These calculated values have been blurred a little, so none is exact

compound  space group  system  functional  remark  result
ferroelectric orthorhombic HfO2  -  one Al atom in place of a host Hf atom as a nearest neighbour of Sc at a site normally held by Hf  approximate HSE06  the host may rearrange around Al_Hf–Sc_Hf(0)  0/-2 thermodynamic level (from VBM) 2.08 eV
wurtzite AlN  P63mc  nearest-neighbour pair of the Ca-on-Al substitution and substitutional Li on the Al site  approximate HSE06  the host may rearrange around Ca_Al–Li_Al(+1)  ε(+1/0) − E_V 0.69 eV